Be₃W₂Si (P6₃/mmc, No. 194) by ML-r2SCAN -> reflectivity (450 nm) 49.2 %
TiMg₂Ca₈ (C2/m, No. 12) by ML-r2SCAN -> reflectivity (450 nm) 57.2 %
AuPt₈ (I4/mmm, No. 139) by ML-r2SCAN -> reflectivity (450 nm) 69.0 %
ordered Hf₀.₅Zr₀.₅ZnSb (P3̄m1, No. 164) by ML-r2SCAN -> reflectivity (450 nm) 47.7 %
La6As2P3Se (C2/m) by ML-r2SCAN+rVV10 -> reflectivity (450 nm) 31.2 %
Ni₃Zr₂Ge (R3̄m, No. 166) by ML-r2SCAN -> reflectivity (450 nm) 51.6 %
MgSc₄As₅ (Immm, No. 71) by ML-r2SCAN+rVV10 -> reflectivity (450 nm) 38.7 %
SnZn₇La₁₅Ca₈ (P3m1, No. 156) by ML-r2SCAN -> reflectivity (450 nm) 58.7 %